Estimates, from a fitted model

For each compound: ML-estimated thermal conductivity [W/(m K)]; ML-estimated enthalpy of formation [eV per atom]; ML-estimated volume per atom [Å³]
ordered Cs0.5Li1.5Se | 1.68, -1.42, 24.0
CsK5Te3 | 1.29, -1.23, 46.4
BiSbSe2.7O0.3 | 0.57, -0.36, 26.3
SiNiO3 | 7.1, -2.38, 10.12
Li4MgAl2Ge2Te10 | 1.25, -0.66, 28.5
AlZn3BiCl12 | 0.58, -1.40, 26.7
Al2GeO5 | 8.5, -2.93, 10.66
TbPO3 | 3.34, -3.21, 13.17
RbHf2As7 | 3.09, -0.61, 25.0
ordered HfSi1.5Ge0.5 | 19.0, -0.61, 16.62
Pb0.87Pt0.13S | 0.65, -0.49, 25.0
Co2ZrEuBi4S11 | 0.71, -0.82, 22.5
ZnSnP1.4As0.6 | 3.67, -0.29, 23.3
KAg2 | 57, -0.02, 25.4
Cs3Tl9As4Pb2S14 | 0.317, -0.52, 28.9
LaCa2SbO6 | 2.49, -3.00, 13.79
Tm2HgS4 | 1.75, -1.73, 24.1
GdV3O9 | 2.57, -2.70, 13.91
Co2Al0.7B0.3 | 18.4, -0.32, 10.88
NaSrBi | 1.49, -0.83, 33.2
BeSiAs2 | 63, -0.29, 18.75
RbLa3Be4O9 | 2.26, -3.27, 12.95
Eu3MnBi5 | 3.92, -0.75, 30.7
potassium calcium trifluoride (KCaF3) | 4.44, -3.74, 16.75